About these data: all values are estimated by a machine-learned model of the named method and are neither calculated nor measured. Some random noise has been added.

The binding energy (separated minus paired, all defects neutral) for the nearest-neighbour configuration of substitutional Cl on the C site and the Cl-on-C substitution in SiC (F-43m), according to estimated HSE06, is 0.1 eV.
As for interstitial Cl and O substituting for N in adjacent positions in the bulk hexagonal BN lattice (remark: all defects neutral), the pair binding energy with estimated HSE06 comes out at 4.53 eV.
In estimated HSE06, the pair stabilization energy (energy saved by combining two neutral defects into a neutral complex) associated with S substituting for Ge next to the Au interstitial in SiGe, ordered as zinc blende (the real alloy is random) is 1.8 eV.
The binding energy (neutral pair relative to its separate neutral parts, positive if bound) obtained with estimated HSE06 for a complex of an empty Mo lattice site and Mg substituting for Mo at nearest-neighbour separation in monolayer MoS2 is 0.44 eV.
For the Na_i defect at the interface that Si(001) forms with La5Si3 (relaxed from COD 1531377) (remark: an idealized interface), estimated r2SCAN gives the minimum segregation energy (interface minus semiconductor interior, at the most favourable site) as -1.3 eV.
Modelling bixbyite-type In2O3(110) coated with Ta(110), with B at 1.11 monolayer coverage at the boundary (remark: not checked against measurements) with estimated r2SCAN, one finds that the impurity-modified work of separation is 1.8 J/m2.
The binding energy (separated minus paired, all defects neutral) obtained with estimated HSE06 for one B atom in an interstitial position and the C interstitial side by side in zinc-blende InP is about 3.8 eV.
Next is Bi substituting for W and a single Pd atom replacing W in adjacent positions in the monolayer WSe2 lattice, where estimated HSE06 puts the neutral complex binding energy at 0.9 eV.
For a system consisting of the Ir(111)/Ru-ended RuSi(111) (caesium chloride structure) interface after the addition of S at a dose of 4.6e14 cm^-2 (remark: this method has passed no lab check, and failed one on pairs that react), the estimated r2SCAN+rVV10 work of separation after relaxation is about 2.2 J/m2.
The estimated HSE06 number for the pair binding energy of substitutional Cr on the Si site and interstitial Pt on neighbouring sites in SiGe, ordered as zinc blende (the real alloy is random) (remark: all defects neutral) is 1.92 eV.
Here the binding energy (cost of moving the two defects far apart, all species neutral) for one Pt atom in an interstitial position in the first coordination shell of an interstitial F atom in germanium is given by estimated HSE06 as about 1.3 eV.
